# A fitted model's guesses (not simulated directly)

Calculations on CsMn2N2SbSe2 (#99) with ML-HSE yield a predicted band gap of 1.06 eV.
Calculations on ZnSnBi (Pnma) with ML-HSE yield a predicted band gap of 0.00 eV.
Calculations on Zn4Co4Se3S3 (Pn-3m) with ML-DD-r2SCANH with spin-orbit coupling yield a predicted band gap of 1.68 eV.
With ML-HSE, we obtain for Bi2MgO4 (#14) a predicted band gap of 3.64 eV.